Surrogate-model predictions

- monoclinic HfO2 [P21/c], Zr on Hf's site next to interstitial vanadium (V, which isn't a vacancy): ML-HSE06 binding energy (positive if they attract) (Zr_Hf(0) + vanadium_i(-2) → Zr_Hf–vanadium_i(-2)) 0.28 eV
- corundum (Al2O3), aluminum divacancy: ML-predicted HSE06 (remark: shallow levels aren't counted) transition level above valence band (+3/+2) 0.12 eV